Compound, Space group, Method, Result
FeLa2O6Sc, No. 148, ML-r²SCAN+U, widest gap in the phonon density of states 48 1/cm
Ag4FeCl6F, F-43m, ML-r²SCAN+U+rVV10, estimated direct gap Eg^dir 1.22 eV